So the ML-estimated room-temperature thermal conductivity of Al$_2$Rh is 304 W/m·K.